Estimated by a model fitted to DFT

[ML-estimated HSE06] cubic BN, complex of one Ge atom in place of a host B atom and the In_B substitutional defect at nearest-neighbour separation: binding energy associated with Ge_B(-1) + In_B(0) → Ge_B–In_B(-1) = 0.4 eV
[ML-HSE06] sphalerite-type CdTe, titanium in place of one cadmium atom next to a vacant tellurium site: binding energy for E_F pinned at the valence band's top = -1.24 eV